Surrogate-model predictions

bcc Ra(110) with a cubic HoTe(100) overlayer | estimated r2SCAN+rVV10 | work of separation: 0.84 J/m^2
Zn(0001) bonded to La2SiO5(−101) | estimated r2SCAN+rVV10 (remark: this method failed a lab check: a work of adhesion's change between two substrates) | work of separation: 0.69 J/m^2
rhombohedral RbTmS2(0001) with a hexagonal CdS(11-20) overlayer | estimated r2SCAN+rVV10 | work of separation: 0.28 J/m^2
Fd-3m Si(111) on F-43m GaAs(111)A | estimated r2SCAN+rVV10 | work of separation: 1.79 J/m^2
rhombohedral KLaTe2(0001) with a cubic HfO2(111) overlayer | estimated r2SCAN+rVV10 | work of separation: 0.26 J/m^2
tetragonal Hf2Si(001) with a monoclinic Pt3Si(11-1) overlayer | estimated r2SCAN+rVV10 | work of separation: 5.05 J/m^2
Pm-3m ScAl3(110) on P6/mmm ZrB2(11-20) | estimated r2SCAN+rVV10 | work of separation: 3.34 J/m^2
orthorhombic Si2N2O(100) with an orthorhombic MoP2(111) overlayer | estimated r2SCAN+rVV10 (remark: this method failed a lab check: work of separation) | work of separation: 2.17 J/m^2
Cmcm Nb2B3(010) on Pm-3m ScPt(110) | estimated r2SCAN+rVV10 | work of separation: 3.41 J/m^2
monoclinic Nb2Se(001) with a hexagonal Tc(0001) overlayer | estimated r2SCAN+rVV10 | work of separation: 2.42 J/m^2
monoclinic Ni3Sn4(100) with a tetragonal Fe2B(101) overlayer | estimated r2SCAN+rVV10 | work of separation: 3.48 J/m^2
orthorhombic HfSi(110) with a hexagonal TaB2(0001) overlayer | estimated r2SCAN+rVV10 | work of separation: 4.01 J/m^2
Pt(111) bonded to diamond-structured C(110) | estimated r2SCAN+rVV10 (remark: this method failed its lab check) | work of separation: 4.18 J/m^2
orthorhombic GeS(100) with an orthorhombic BaSiO3(001) overlayer | estimated r2SCAN+rVV10 | work of separation: 0.52 J/m^2
rock-salt InTe(111) with a cubic ScPt3(110) overlayer | estimated r2SCAN+rVV10 | work of separation: 2.88 J/m^2
monoclinic Lu2WO6(100) with a rhombohedral InF3(01-12) overlayer | estimated r2SCAN+rVV10 | work of separation: 1.74 J/m^2
hexagonal PtSn(10-10) with a hexagonal Tm(10-10) overlayer | estimated r2SCAN+rVV10 | work of separation: 3.34 J/m^2
tetragonal HfO2(001) with an orthorhombic ZrGe2(010) overlayer | estimated r2SCAN+rVV10 (remark: this method failed a lab check: work of separation) | work of separation: 1.43 J/m^2
P-4m2 AlInAs2(100) [zincblende (110)] on C2/m As2Te3(001) | estimated r2SCAN+rVV10 | work of separation: 0.47 J/m^2
trigonal MgI2(0001) with a tetragonal TiH2(101) overlayer | estimated r2SCAN+rVV10 (remark: this method failed a lab check: work of separation) | work of separation: 0.2 J/m^2
tetragonal FePd(101) with a cubic LaS(100) overlayer | estimated r2SCAN+rVV10 | work of separation: 1.97 J/m^2
Cu(001) on ZnO(11−20) (wurtzite structure) | estimated r2SCAN+rVV10 (remark: this method failed a lab check: a work of adhesion's change between two substrates) | work of separation: 1.52 J/m^2
P6/mmm LaGa2(0001) on C2/m NbTe2(20-1) | estimated r2SCAN+rVV10 | work of separation: 1.91 J/m^2
Im-3m W(100) on P-6m2 MoC(10-10) | estimated r2SCAN+rVV10 | work of separation: 5.95 J/m^2
half-Heusler ZrCoBi(110) with a cubic GaSb(110) overlayer | estimated r2SCAN+rVV10 | work of separation: 2.16 J/m^2
Pm-3n V3Ge(100) on R3m InSe(0001) | estimated r2SCAN+rVV10 (remark: this method failed a lab check: work of separation) | work of separation: 1.81 J/m^2
cubic ZrN(100) with an orthorhombic IrGe(001) overlayer | estimated r2SCAN+rVV10 | work of separation: 2.08 J/m^2
hexagonal Ti(10-10) with an orthorhombic RuB2(100) overlayer | estimated r2SCAN+rVV10 | work of separation: 6.1 J/m^2
hexagonal Ta2AlC(0001) with a hexagonal Ti(0001) overlayer | estimated r2SCAN+rVV10 | work of separation: 5.2 J/m^2
rhombohedral RbYS2(10-14) with a cubic MgPd(110) overlayer | estimated r2SCAN+rVV10 (remark: this method failed a lab check: work of separation) | work of separation: 0.82 J/m^2
trigonal La2O2S(0001) with a monoclinic V2O5(001) overlayer | estimated r2SCAN+rVV10 | work of separation: 0.53 J/m^2
orthorhombic Rb2Se3(010) with a C15 YNi2(100) overlayer | estimated r2SCAN+rVV10 (remark: this method failed a lab check: work of separation) | work of separation: 2.33 J/m^2